These calculated values have been blurred a little, so none is exact.

For interstitial Ar diffusion in BN (F-43m, #216, zinc-blende, net charge 0), approximate hybrid DFT (HSE06) gives the 3D migration barrier as about 0.96 eV.
System: interstitial N diffusion in Si2Ti (Fddd, #70, C54); functional: approximate DFT (r2SCAN); barrier to migration in the [0 1 1] direction: 0.3 eV.
With approximate DFT (r2SCAN), the 3D migration barrier for interstitial Na diffusion in AsGa (F-43m, #216, zinc-blende, singly positive) is 0.84 eV.
Based on approximate DFT (r2SCAN), the 3D migration barrier for interstitial Ge diffusion in O2Ti (I4_1/amd, #141, anatase, net charge +4) is estimated at 1.70 eV.
Next is interstitial As diffusion in SZn (F-43m, #216, zinc-blende, singly positive), where approximate DFT (r2SCAN) puts the 3D migration barrier at about 0.26 eV.
The approximate DFT (r2SCAN) prediction for the 3D migration barrier of the La–vacancy pair moving on the Sc sublattice in O3Sc2 (Ia-3, #206, bixbyite, triply negative) is 2.95 eV.
[approximate DFT (r2SCAN)] The 3D migration barrier for K migration by the interstitial mechanism in Cu2O (Pn-3m, cuprite, charge +1) is about 0.08 eV.
With approximate hybrid DFT (HSE06), the migration energy for two-dimensional diffusion in the (0 0 1) plane for interstitial Fe diffusion in OZn (P6_3mc, #186, wurtzite, doubly positive, unpaired electrons: 4) is 0.02 eV.
